{"formula": "film of tetragonal Ti5Se4(100) on loellingite FeAs2(010)", "xc": "ML-r2SCAN+rVV10", "shortest nearest-neighbour distance across the interface [Å]": 2.49}
{"formula": "film of NaCl-type NaI(110) on trigonal Cs2PtC2(11-20)", "xc": "ML-r2SCAN+rVV10", "shortest nearest-neighbour distance across the interface [Å]": 2.90}
{"formula": "film of orthorhombic PtGeSe(010) on orthorhombic GeS(100)", "xc": "ML-r2SCAN+rVV10", "shortest nearest-neighbour distance across the interface [Å]": 2.97}
{"formula": "film of face-centered cubic Rh(111) on rhombohedral La4Ti3O12(0001)", "xc": "ML-r2SCAN+rVV10", "shortest nearest-neighbour distance across the interface [Å]": 2.23}
{"formula": "P-6m2 WN(0001) on Fm-3m TiC(100)", "xc": "ML-r2SCAN+rVV10", "shortest nearest-neighbour distance across the interface [Å]": 2.09}
{"formula": "film of fcc Ni(110) on scheelite-type CaWO4(101), coincidence cell 3", "xc": "ML-r2SCAN+rVV10", "shortest nearest-neighbour distance across the interface [Å]": 1.96}
{"formula": "film of cubic SrO(100) on orthorhombic Sr2Ge(001)", "xc": "ML-r2SCAN+rVV10", "shortest nearest-neighbour distance across the interface [Å]": 2.48}
{"formula": "film of NaCl-type ThP(100) on body-centered cubic Li(100), coincidence cell 3", "xc": "ML-r2SCAN+rVV10", "shortest nearest-neighbour distance across the interface [Å]": 2.38}
{"formula": "film of orthorhombic ZrGe2(010) on hexagonal Mg(0001)", "xc": "ML-r2SCAN+rVV10", "shortest nearest-neighbour distance across the interface [Å]": 2.73}
{"formula": "film of rhombohedral NaInS2(10-14) on zinc-blende BN(100)", "xc": "ML-r2SCAN+rVV10", "shortest nearest-neighbour distance across the interface [Å]": 1.92}
{"formula": "film of cubic Pd3Sn(111) on t-HfO2(001)", "xc": "ML-r2SCAN+rVV10", "shortest nearest-neighbour distance across the interface [Å]": 2.22}
{"formula": "P-6m2 ZrTe(10-10) on P-3m1 Pd3P2S8(0001)", "xc": "ML-r2SCAN+rVV10", "shortest nearest-neighbour distance across the interface [Å]": 3.54}